monoclinic F2 K1 Nb1 O2 in P21/m, no. 11 was studied in ML-DFT (r2SCAN), where its αV/3 at 300 K equals 20.9 ×10⁻⁶ K⁻¹.